crystal & symmetry & system & functional & remark & result \\
\hline
Rh6InSi5 & C2/m & - & ML-r²SCAN & - & free-carrier plasma frequency 3.92 eV \\
tetragonal La$_2$Ni$_3$IrSi$_4$ & P$\bar{4}$m2 & - & ML-r²SCAN & - & E$_{form}$ -0.86 eV atom⁻¹ \\
Bi(0001)/cuprite-type Cu$_2$O(111) stack & - & - & ML-r2SCAN+rVV10 & this method failed a lab check & work of separation W$_{sep}$ 0.76 J/m² \\
cubic HfZrBi & Im$\bar{3}$m & - & ML-HSE06 & - & predicted E$_g$ 0.00 eV \\
BeIn2SiS4 & P2/c & - & ML-r2SCAN and r2SCAN+rVV10 & - & static dielectric constant 27.6 \\
monoclinic Sc$_3$Zn$_2$Ga$_2$ & C2/m & - & ML-r²SCAN & - & free-carrier plasma frequency 3.21 eV \\
Ca$_5$Ag$_3$/6H-SiC(0001) & - & - & ML-r2SCAN with HSE06 band edges & this method failed a lab check & Φ$_{Bn}$ 0.99 eV \\
hexagonal WS$_2$(0001)/hexagonal InN(0001)B, coincidence cell 2 & - & - & ML-r2SCAN+rVV10 with HSE06 band edges & - & valence band offset of the film with respect to the substrate -0.07 eV \\
Sn$_2$Nb$_2$O$_7$ pyrochlore & - & - & ML-r²SCAN & - & E$_{form}$ -2.25 eV atom⁻¹ \\
interface of Al$_x$Ga$_{1-x}$Sb (x = 0.125) with Hg$_{0.125}$Cd$_{0.3125}$Mg$_{0.5625}$Se on InAs(001) & - & - & ML-HSE06+SOC & this method failed a lab check & valence band offset of the first layer with respect to the second layer 1.73 eV \\
a-SiO$_2$–Al$_2$O$_3$–Sc$_2$O$_3$ (77.3 mol% SiO$_2$, 20.9 mol% Al$_2$O$_3$, 1.8 mol% Sc$_2$O$_3$) & - & - & ML-r2SCAN+rVV10 & a learned potential made the glass & formation energy relative to the pure elements -3.04 eV atom⁻¹ \\
monolayer TiS3 on Ca2N & - & - & ML-r2SCAN+rVV10 & - & energy per unit area to separate the interface into unrelaxed slabs 2.91 J/m² \\
monoclinic Dy$_3$ScTe$_7$O$_{20}$ & C2/c & temperature: 300 & ML-r²SCAN & - & isotopically pure average lattice thermal conductivity at 300 K (r2SCAN, BTE) 1.84 W/m·K \\
a-B$_2$O$_3$–Y$_2$O$_3$–SiO$_2$ (56.2 mol% B$_2$O$_3$, 22.3 mol% Y$_2$O$_3$, 21.4 mol% SiO$_2$) & - & - & ML-r2SCAN+rVV10 & a learned potential made the glass & elastic modulus (E) 68 GPa \\
rhombohedral YOF & R$\bar{3}$m & oxygen-on-fluorine antisite, at the chemical potential limit most favorable to the defect & ML-r2SCAN with HSE06 band edges & further charges may be stable & defect formation energy E^f for a mid-gap Fermi level -0.79 eV \\
a-Al$_2$O$_3$–SiO$_2$–MgO–TiO$_2$ (27.4 mol% Al$_2$O$_3$, 53.5 mol% SiO$_2$, 14 mol% MgO, 5.1 mol% TiO$_2$) & - & - & ML-r²SCAN & a learned potential made the glass & energy of formation (E$_{form}$) -3.01 eV atom⁻¹ \\